amorphous ZnO-Al$_{2}$O$_{3}$-HfO$_{2}$-In$_{2}$O$_{3}$ (16.6 mol% HfO$_{2}$, 13 mol% Al$_{2}$O$_{3}$ and 5.3 mol% In$_{2}$O$_{3}$, balance ZnO) / ML-r²SCAN+rVV10 (remark: a learned potential made the glass) / mass density 5.90 g/cm3
MnSeS in P2$_{1}$3 / ML-DFT (r2SCAN) / modulus of elasticity in shear 35.4 GPa
VCd$_{3}$In$_{3}$Bi$_{2}$O$_{15}$ in P1 / ML-r²SCAN+U / effective mass of a hole (m*$_{h}$) 6.6 mₑ
P63mc AlN(10-10) on Pmn21 Cu2CdSiS4(110) / ML-r²SCAN+rVV10 (remark: this method failed a lab check) / work per unit area to separate the interface into two free surfaces 0.95 J m⁻²
rhombohedral RbDyS$_{2}$(0001) grown on trigonal Ge$_{2}$Sb$_{2}$Te$_{5}$(0001) / ML-r²SCAN+rVV10 (remark: this method failed a lab check) / work per unit area to separate the interface into two free surfaces 0.24 J m⁻²
P63mc InN(11-20) on Imma Zn2SnO4(001) [spinel (100)] / ML-r²SCAN+rVV10 with HSE06 band edges / VBO (InN − Zn$_{2}$SnO$_{4}$) 0.98 eV
amorphous In71Mg29 oxide / ML-r²SCAN+rVV10 (remark: a learned potential made the glass) / mass density 6.05 g/cm3
Rb2Pb2USe6 in No. 12, temperature: 300 / ML-r²SCAN+rVV10 / r2SCAN-BTE orientationally averaged lattice thermal conductivity at 300 K in the isotopically pure limit 0.79 W m⁻¹ K⁻¹
crystalline Zr$_{3}$WC$_{4}$ on a-HfSiO$_{4}$ / ML-DFT (r2SCAN) (remark: a learned potential made the glass) / unrelaxed W$_{sep}$ 1.25 J m⁻²
strontium molybdenum oxide Sr$_{2}$MoO$_{5}$ in P1 / ML-hybrid DFT (HSE06) / ion-clamped dielectric constant 3.19
amorphous As$_{12}$Ga$_{8}$Se$_{80}$ / ML-r²SCAN+D3 (remark: a learned potential made the glass) / energy of formation per atom -0.06 eV atom⁻¹
intermetallic Na$_{10}$GdSn$_{12}$ in I$\bar{4}$3m / ML-DFT (r2SCAN) (remark: without LO-TO splitting) / highest phonon wavenumber at q = 0 (without LO–TO splitting) 179 cm-1